Calculated results with some random noise added

Calculations on C on O's site next to Mg on Hf's site in Hf0.5Zr0.5O2 in hafnia's polar orthorhombic form, with Hf and Zr in alternate (001) planes with approximate HSE06 yield a position of the +2/-1 level above the VBM of 3.45 eV.
Calculations on the Cl_O-Zr_Al complex in alpha-Al2O3 (R-3c) with approximate HSE06 yield a binding energy (positive if they attract) (Cl_O(+1) + Zr_Al(-1) → Cl_O–Zr_Al(0)) of 0.77 eV.
Calculations on Ti on the Si sublattice paired with P at a site normally held by Si at nearest-neighbour distance in beta-Si3N4 with approximate HSE06 (remark: some electrons of P_Si–Ti_Si(-4) may be the host's own; P_Si–Ti_Si(-4) may not be converged; some electrons of P_Si–Ti_Si(-5) may be the host's own; P_Si–Ti_Si(-5) may not be converged) yield a CBM-referenced depth of ε(-4/-5) of 0.18 eV.
Calculations on a complex of Sn substituting for Si and a C_i interstitial in silicon with approximate HSE06 yield a E(0/-1) − E_VBM of 0.94 eV.
Calculations on a complex of aluminum at a zirconium site and substitutional aluminum on the zirconium sublattice in monoclinic ZrO2 (P21/c) with approximate HSE06 (remark: the host may rearrange around Al_Zr–Al_Zr(+1); a lower state of Al_Zr–Al_Zr(+1) may be missing) yield an energy of the +1/0 transition above the valence band top of 1.27 eV.
Calculations on substitutional Be on the Al site as a nearest neighbour of the Be_Al substitutional defect in wurtzite AlN with approximate HSE06 (remark: the host may rearrange around Be_Al–Be_Al(+1)) yield an energy gain upon Be_Al(0) + Be_Al(0) + h⁺ → Be_Al–Be_Al(+1) of 0.9 eV.
With approximate HSE06, we obtain for a single Ca atom replacing Y next to Ge at a site normally held by Y in cubic Y2O3 (Ia-3) a binding energy (positive if they attract) (Ca_Y(-1) + Ge_Y(+1) → Ca_Y–Ge_Y(0)) of 0.82 eV.
Calculations on C on O's site next to a vacancy of O in bixbyite In2O3 (Ia-3) with approximate HSE06 (remark: C_O–v_O(+6) may not be converged; the host may rearrange around C_O(+4)) yield an energy released by the reaction C_O(+4) + v_O(+2) → C_O–v_O(+6) of -1.78 eV.